Estimates, from a fitted model

Columns: ML-estimated bandgap [eV]; ML-estimated Debye characteristic temperature [K]; ML-estimated enthalpy of formation [eV per atom]; ML-estimated static dielectric constant
EuBeGeS4 2.42 294 -1.3 9.5
Immm Ag<sub>2</sub>GeO<sub>2</sub> 1.63 244 -0.9 10.9
TlHg<sub>5</sub>Sn<sub>0.1</sub>Cl<sub>10.9</sub> 3.65 116 -0.8 15.5
Mn<sub>0.64</sub>Zn<sub>0.36</sub>SiN<sub>2</sub> 3.70 701 -1.0 10.9
LaW<sub>3</sub>ClO<sub>10</sub> 3.63 288 -2.5 13.5
BaCr<sub>2</sub>S<sub>4</sub> 1.46 303 -1.4 12.4
Sr<sub>2</sub>HfPtO<sub>6</sub> 2.59 409 -2.8 19.3
P-3m1 Zn<sub>0.2</sub>Cd<sub>0.8</sub>H<sub>2</sub>O<sub>2</sub> 4.33 321 -1.2 11.3
HgBiS<sub>2</sub>Br 1.88 151 -0.47 39.1
Y0.9Fe2.1NbO7 1.74 511 -2.6 25.5
K<sub>2</sub>EuAgSe<sub>4</sub> 1.05 174 -1.2 10.9
Cmce As<sub>0.46</sub>P<sub>0.54</sub> 0.18 244 -0.03 15.0
Cm MoP<sub>2</sub>S<sub>5</sub>Se 1.86 211 -0.49 9.0
ZrFe<sub>2</sub>O<sub>5</sub> 2.03 551 -2.4 22.2
Cs2Re2Se5 1.09 117 -0.73 9.7
PrMo2O9 2.93 300 -2.3 10.6
PrCoSe<sub>3</sub> 0.51 247 -1.2 20.9
Mo<sub>0.94</sub>W<sub>0.06</sub>Se<sub>2</sub> 1.48 253 -0.79 13.7
ordered Rb<sub>0.5</sub>K<sub>1.5</sub>Te 2.64 144 -1.2 5.9
I-4 Na<sub>1.7085</sub>Li<sub>0.3015</sub>Zn<sub>1.03</sub>Si<sub>0.98</sub>Se<sub>4</sub> 3.01 217 -1.0 10.3
Cd3Te2Cl2 2.57 150 -0.8 12.3
Li<sub>0.92</sub>Ca<sub>0.08</sub>Ge<sub>1.9</sub>Al<sub>0.1</sub>N<sub>3</sub> 3.87 626 -0.56 9.8
Cs<sub>2</sub>BeTeBr<sub>8</sub> 2.58 114 -1.2 7.1
Al<sub>2</sub>P<sub>2</sub>O<sub>7</sub> 7.47 540 -2.9 5.5
Sb<sub>1.9</sub>Nb<sub>0.1</sub>SI<sub>2</sub>O<sub>11</sub> 3.20 261 -1.1 10.1
CsScZnSe<sub>3</sub> 2.11 196 -1.5 14.1
Y<sub>2</sub>NbVO<sub>7</sub> 1.88 502 -3.4 22.1
Fm-3m Li<sub>0.11</sub>Ni<sub>0.89</sub>O 3.79 597 -1.3 11.8
MnIrS<sub>3</sub> 1.08 310 -0.68 16.5
SnPbSe<sub>3</sub> 0.66 167 -0.46 40.3
BPb<sub>6</sub>Cl<sub>0.1</sub>Br<sub>0.9</sub>O<sub>7</sub> 2.88 180 -1.5 23.3
Ba<sub>3</sub>Al<sub>2</sub>O<sub>4</sub> 1.71 311 -2.6 18.7